Estimated by a model fitted to DFT

According to ML-HSE06, the nearest-neighbour configuration of substitutional Ba on the In site and an extra Cr atom between lattice sites in zinc-blende InP has a binding energy (positive if they attract) (Ba_In(-1) + Cr_i(+1) → Ba_In–Cr_i(0)) of 0.56 eV.
At the surrogate HSE06 level, Ba substituting for Zr as a nearest neighbour of the P_O substitutional defect in monoclinic ZrO2 (remark: shallow levels aren't counted) shows an energy of the -1/-3 transition above the valence band top of 3.31 eV.
At the ML-HSE06 level, Br on O's site next to interstitial H in θ-Al2O3 shows a pair binding energy for a Fermi level at the valence band's top of -0.47 eV.
According to surrogate HSE06, a complex of Ag on the C site and interstitial F in 4H-SiC (remark: shallow levels aren't counted) has a CBM-referenced depth of ε(-1/-2) of 1.22 eV.
At the ML-predicted HSE06 level, Sr at a site normally held by Ga next to a vacancy on the Ga sublattice in wurtzite GaN [P63mc] (remark: shallow levels aren't counted) shows a (-1/-2) level measured from the valence band maximum of 2.25 eV.
According to surrogate HSE06, B on the Zn sublattice immediately neighbouring a single Zn vacancy in wurtzite ZnO [P63mc] has a binding energy at E_F = the conduction band's bottom of 1.38 eV.
At the ML-estimated HSE06 level, the Be_Hf-Ti_Zr pair in Hf0.5Zr0.5O2 in hafnia's polar orthorhombic form, with Hf and Zr in alternate (001) planes shows a stabilization energy of the pair in Be_Hf(-1) + Ti_Zr(0) → Be_Hf–Ti_Zr(-1) of 0.27 eV.
At the estimated r2SCAN level, N_O with a neighbouring V_O in charge state -1 in SrTiO3 [I4/mcm] (tetragonal) shows a rate-limiting migration barrier of 2.15 eV.
At the ML-estimated HSE06 level, Fe substituting for Ga immediately neighbouring the C_i defect in zinc-blende GaAs shows a complex binding energy for total charge -1 of 0.62 eV.
At the ML-HSE06 level, Na on Si's site next to P on Si's site in beta-Si3N4 [P63/m] shows a charge-neutral pair binding energy of 5.08 eV.
At the estimated HSE06 level, Fe on the Ge site paired with a Ga atom occupying a Ge site in rutile GeO2 (remark: shallow levels aren't counted) shows a (+1/0) level measured from the valence band maximum of 0.49 eV.
According to ML-HSE06, the 1NN complex of Y substituting for Hf with substitutional Zr on the Si site in hafnon, HfSiO4 has a binding energy (positive if they attract) (Fermi level at the valence band's top) of 0.24 eV.
At the ML-predicted HSE06 level, one Sc atom in place of a host Cu atom immediately neighbouring a single Sn atom replacing Cu in cuprite (Cu2O) shows a pair binding energy at total charge +2 of -0.19 eV.
At the estimated HSE06 level, a complex of a single B atom replacing Mo and the La-on-Mo substitution at nearest-neighbour separation in molybdenite (MoS2) [P63/mmc] (remark: shallow levels aren't counted) shows a (0/-1) level measured from the valence band maximum of 0.4 eV.
According to estimated r2SCAN, the Lu interstitial in the +3 charge state in TiO2 [P42/mnm] (rutile) has an activation energy for migration of 1.53 eV.
According to ML-predicted HSE06, one Ta atom in place of a host La atom paired with a single La interstitial at nearest-neighbour distance in hexagonal La2O3 (remark: shallow levels aren't counted) has a transition level above valence band (+2/+1) of 4.22 eV.